La2AlSe5(010) surface [P2_1/c, No. 14], from the bulk band edges | ML-r2SCAN+rVV10 | IP 5.49 eV
La3Ge6N11(100) surface [P4bm, No. 100], from the bulk band edges | ML-r2SCAN | IP 4.93 eV
Pa2Ta2Mn5O16 [P21/c], (001) surface, from the bulk band edges | ML-r2SCAN+U | IP 5.41 eV
MgAu2GeS4(103) surface [I-42m, No. 121], from the bulk band edges | ML-HSE06 | IP 6.09 eV
Sr7PbW16O48(10-2) surface [P-1, No. 2], from the bulk band edges | ML-r2SCAN+U | IP 5.05 eV
ordered Cs0.75K0.25Sn(110) surface [Cmcm, No. 63], from the bulk band edges | ML-HSE06 | IP 2.44 eV
CoHfF6(01-12) surface [R-3, No. 148], from the bulk band edges | ML-HSE06 | IP 8.78 eV
Na2SnSe3(110) surface [P-1, No. 2], from the bulk band edges | ML-HSE06 | IP 5.78 eV
Mn3V2O8 [Cmce], (010) surface, from the bulk band edges | ML-r2SCAN+U | IP 6.67 eV
MgVTeO6(0001) surface [P-31c, No. 163], from the bulk band edges | ML-r2SCAN | IP 6.80 eV
BiCuPtS3 [P212121], (120) surface, from the bulk band edges | ML-HSE06 | IP 5.63 eV
Pd(VF6)2(001) surface [P-1, No. 2], from the bulk band edges | ML-r2SCAN+rVV10 | IP 9.13 eV
CeIn2O4Cl(001) surface [P-1, No. 2], from the bulk band edges | ML-HSE06 | IP 5.89 eV
CdIn2SnP4(310) surface [I-42m, No. 121], from the bulk band edges | ML-HSE06 | IP 5.47 eV
Mg4As2S(101) surface [I4/mmm, No. 139], from the bulk band edges | ML-HSE06 | IP 4.11 eV
Cd3Zr2O7(010) surface [Cmc2_1, No. 36], from the bulk band edges | ML-r2SCAN | IP 6.70 eV